Estimated by a model fitted to DFT

Crystal  Method  Remark  Result
tetragonal FePd(001) on top of tetragonal Ba2CaWO6(001)  estimated r2SCAN+rVV10  this method failed a lab check: work of separation  interface separation energy 2.57 J m⁻²
orthorhombic HfSi2(021) on top of cubic TbHg(100)  estimated r2SCAN+rVV10  -  interface separation energy 2.95 J m⁻²
orthorhombic BaPd(010) on top of orthorhombic Ca2Ge(100)  estimated r2SCAN+rVV10  this method failed a lab check: work of separation  interface separation energy 1.06 J m⁻²
orthorhombic PtGe2(110) on top of CsCl-type TmTl(110)  estimated r2SCAN+rVV10  -  interface separation energy 2.11 J m⁻²
trigonal TiTe2(0001) on top of WC-type MoP(10-10)  estimated r2SCAN+rVV10  -  interface separation energy 0.57 J m⁻²
marcasite-type CuSe2(101) on top of hexagonal WN(10-10)  estimated r2SCAN+rVV10  -  interface separation energy 0.63 J m⁻²
Pnnm CrB4(001) on Cmce KO(111)  estimated r2SCAN+rVV10  this method failed a lab check: work of separation  interface separation energy 0.59 J m⁻²
hexagonal NbAu2(11-20) on top of trigonal MgBr2(0001)  estimated r2SCAN+rVV10  this method failed a lab check: work of separation  interface separation energy 0.4 J m⁻²
Au(001)–LiAlO2(100) interface  estimated r2SCAN+rVV10  this method failed a lab check: a work of adhesion's change between two substrates  work of interfacial separation per unit area 0.56 J m⁻²
orthorhombic K2Se3(110) on top of rhombohedral RbTmS2(10-14)  estimated r2SCAN+rVV10  -  interface separation energy 0.35 J m⁻²
orthorhombic ZrGe2(021) on top of tetragonal CoSn2(101)  estimated r2SCAN+rVV10  -  interface separation energy 1.41 J m⁻²
P-3m1 Ti2O(01-11) on Fd-3m C(111)  estimated r2SCAN+rVV10  this method failed a lab check: work of separation  interface separation energy 5.34 J m⁻²
orthorhombic Ca3SiO(001) on top of tetragonal SnO2(110)  estimated r2SCAN+rVV10  -  interface separation energy 2.07 J m⁻²
Pm-3m NiAl(110) on Pbcn Rh2S3(100)  estimated r2SCAN+rVV10  this method failed a lab check: work of separation  interface separation energy 2.06 J m⁻²
hexagonal Ti2GaC(10-10) on top of orthorhombic Nb3B4(001)  estimated r2SCAN+rVV10  -  interface separation energy 4.17 J m⁻²
bcc Nb(110) on top of hexagonal Pt2Si3(0001)  estimated r2SCAN+rVV10  -  interface separation energy 3.76 J m⁻²
fcc Al(100) on top of tetragonal Sn(100)  estimated r2SCAN+rVV10  -  interface separation energy 1.27 J m⁻²
fcc Co(110) on top of B2 ErMg(110)  estimated r2SCAN+rVV10  -  interface separation energy 3.36 J m⁻²
Fd-3m Si(110) on Pm-3m K3OI(100)  estimated r2SCAN+rVV10  -  interface separation energy 1.73 J m⁻²
monoclinic TaTe2(20-1) on top of TiSi2(010) [Cmcm]  estimated r2SCAN+rVV10  -  interface separation energy 1.31 J m⁻²
hexagonal Sc5Si3(0001) on top of hexagonal Si3N4(0001)  estimated r2SCAN+rVV10  this method failed a lab check: work of separation  interface separation energy 4.06 J m⁻²
orthorhombic NiSi(111) on top of orthorhombic CaAg(010)  estimated r2SCAN+rVV10  -  interface separation energy 2.24 J m⁻²
Cu(111) on Ti5Si3(10−10) (Mn5Si3 structure)  estimated r2SCAN+rVV10  this method has passed no lab check, and failed one on pairs that react  work of interfacial separation per unit area 3.39 J m⁻²
Pm-3m ScPt(111) on R-3m Pt3Te4(0001)  estimated r2SCAN+rVV10  -  interface separation energy 1.6 J m⁻²